NiPdZn (Cm) by ML-r2SCAN → ρ_calc 10.0 g/cm^3